- Ti5Te4(110) on top of CaZn2P2(0001): ML-r2SCAN+rVV10 with HSE06 band edges (remark: this method failed a lab check) n-type SBH 0.87 eV